Learned estimates of DFT results for materials that may not exist (not simulated directly).

Formula, Symmetry, Theory, Predicted Eg [eV]
tetragonal BaLi₂F₄, "P4₁22, #91", ML-PBE0, 9.84
trigonal Cd₃ZnO₄HF, "P-3m1, #164", ML-HSE06+D3, 1.92
cubic Sn₂Pd₃S₂, "I2₁3, #199", ML-hybrid DFT (HSE06), 0.00
orthorhombic LiRb₂AsO₄, "Cmc2₁, #36", ML-hybrid DFT (HSE06), 5.71
triclinic Ti₁₁Zr₂Hf₂Cs₈GeO₃₅Te, "P1, #1", ML-hybrid DFT (HSE06), 3.44
ZnInPSe, P1, ML-hybrid DFT (HSE06), 1.75
Ba3YScS6, R-3c, ML-hybrid DFT (HSE06), 3.15
monoclinic TlAl₆Rb₂Cs₃I₂₄, "Cm, #8", ML-hybrid DFT (HSE06), 4.04